crystal; symmetry; case; method; adsorption energy of N by RPBE [eV]
monoclinic In₅Co₂Zr₄; P2/m; (10-1) surface plane; ML-RPBE; -0.68